Estimates, from a fitted model

Columns: ML-estimated bandgap [electronvolts]; ML-estimated ΔH_f [eV/atom]; ML-estimated thermal conductivity [W m⁻¹ K⁻¹]; ML-estimated low-frequency dielectric constant; ML-estimated Debye temperature θ_D [K]
Cs1.7Rb0.3NaBiCl6: 3.3 -1.8 0.425 10.2 170
Ge$_{0.8}$Sn$_{0.2}$B$_{4}$S$_{7}$: 2.6 -0.49 3.20 10.7 350
CaS$_{5}$Te$_{2}$: 1.7 -0.57 1.35 17.6 190
CuLa$_{4}$Ni$_{2}$O$_{9}$: 2.0 -2.8 2.58 26.6 380
As$_{2}$BaSn: 0.67 -0.71 1.67 17.7 210
KSrAsSe3: 2.0 -1.2 0.84 10.9 180
HfTlS2: 1.4 -1.3 7.7 31.2 170
B$_{0.5}$Ga$_{0.5}$N: 4.8 -0.9 31.3 9.7 860
EuZnGeSe4: 2.2 -1.1 1.17 11.1 210
I$_{5}$InK$_{2}$: 2.4 -1.1 0.427 8.0 110
Al$_{0.1}$Ga$_{0.9}$P: 2.3 -0.54 28.2 11.0 440
SnTe$_{4}$Zn$_{2}$ (#121): 1.0 -0.41 2.05 12.4 190
Ti$_{0.6}$S$_{0.4}$H$_{2}$: 1.7 -0.41 5.2 14.4 520
As$_{4}$Gd$_{2}$S$_{16}$Zn$_{3}$: 2.3 -0.73 1.19 10.6 240
CdCoO$_{2}$: 2.0 -1.3 6.2 15.0 380
Sr$_{0.94}$Ge$_{0.06}$Se: 3.4 -2.2 3.43 10.6 260